Estimates for ideal, clean interfaces

Within ML-r2SCAN+rVV10, RbCaF₃ (110) (Pm3̄m) with a PbTi₃O₇ (100) (P2₁/m) overlayer is found to have a work of separation of 0.54 J m⁻².